At the ML-r2SCAN level, orthorhombic Cu₄NiZn [No. 65] shows a shear modulus of 57 GPa. At the ML-r2SCAN+D4 level, monoclinic Br₂CeCl₆F₄Mo₆S₁₄ [No. 5] shows a shear modulus of 8.0 GPa. According to ML-r2SCAN, Ti6Nb3Ga9C13 [Pnma] has a shear modulus of 124 GPa. At the ML-r2SCAN level, triclinic Nd₂O₉Sn₃ [No. 2] shows a shear modulus of 72 GPa.